Typical value at room temperature, ML-estimated lattice constant a of hexagonal NbRhGe (P6̄2m, hexagonal): 6.62 Å
% trigonal GaCaKCl₆ (P321, trigonal): ML-estimated lattice parameter a = 6.10 Angstrom